Surrogate-model predictions

{"compound": "P63/mmc BaAgSb(10-10) on Cmc21 K2S3(100)", "method": "surrogate r2SCAN+rVV10", "ideal work of separation [J m⁻²]": 0.77}
{"compound": "NiAl (110) on TiO2 (110) (brookite type)", "method": "surrogate r2SCAN+rVV10", "remark": "this method failed a lab check: a work of adhesion's change between two substrates", "ideal work of separation [J m⁻²]": 0.84}
{"compound": "Ni2Ge (100) covered by Mo3Al2C (110)", "method": "surrogate r2SCAN+rVV10", "ideal work of separation [J m⁻²]": 3.62}
{"compound": "Pm-3m Ni3Si(110) on P21/m TiS3(001)", "method": "surrogate r2SCAN+rVV10", "remark": "this method failed a lab check: work of separation", "ideal work of separation [J m⁻²]": 2.55}
{"compound": "Ni (111) covered by Ti6O (0001)", "method": "surrogate r2SCAN+rVV10", "ideal work of separation [J m⁻²]": 5.47}
{"compound": "LaRh (010) covered by Ir2P (100)", "method": "surrogate r2SCAN+rVV10", "ideal work of separation [J m⁻²]": 3.83}
{"compound": "Na (110) on Si-terminated W5Si3-type W5Si3 (110)", "method": "surrogate r2SCAN+rVV10", "remark": "this method has passed no lab check, and failed one on pairs that react", "ideal work of separation [J m⁻²]": 1.29}
{"compound": "RbSmO2 (10-14) covered by Cu2ZnGeS4 (001)", "method": "surrogate r2SCAN+rVV10", "ideal work of separation [J m⁻²]": 0.87}
{"compound": "Sc2O2S (0001) covered by Bi4Se3 (0001)", "method": "surrogate r2SCAN+rVV10", "remark": "this method failed a lab check: work of separation", "ideal work of separation [J m⁻²]": 0.29}
{"compound": "I4/m Ta4N5(100) on P63/mmc SrIn2P2(0001)", "method": "surrogate r2SCAN+rVV10", "remark": "this method failed a lab check: work of separation", "ideal work of separation [J m⁻²]": 2.25}
{"compound": "BAsO4 (100) covered by Nb3B2 (110)", "method": "surrogate r2SCAN+rVV10", "remark": "this method failed a lab check: work of separation", "ideal work of separation [J m⁻²]": 4.12}
{"compound": "MgSiAs2 (110) covered by YSi (111)", "method": "surrogate r2SCAN+rVV10", "remark": "this method failed a lab check: work of separation", "ideal work of separation [J m⁻²]": 1.49}